Estimated by a model fitted to DFT

monoclinic HfO2, complex of In substituting for Hf and a N interstitial
functional: ML-predicted HSE06
remark: shallow levels aren't counted
+2/+1 charge-state transition energy above the VBM: 1.36 eV